Surrogate-model predictions

m-HfO2, C_Hf-Se_O associate
functional: surrogate HSE06
remark: shallow levels aren't counted
(2-/0) defect level above the top of the valence band: 4.32 eV

hexagonal BN, Ag_B-C_N associate
functional: ML-estimated HSE06
remark: shallow levels aren't counted
(2-/-) defect level above the top of the valence band: 3.72 eV

β-Ga2O3 in C2/m, Ti_Ga-Fe_i associate
functional: ML-estimated HSE06
remark: shallow levels aren't counted
(2+/3+) defect level above the top of the valence band: 1.73 eV

monoclinic ZrO2 in P21/c, Hf on Zr's site next to S on O's site
functional: surrogate HSE06
remark: shallow levels aren't counted
(2+/4+) defect level above the top of the valence band: 1.41 eV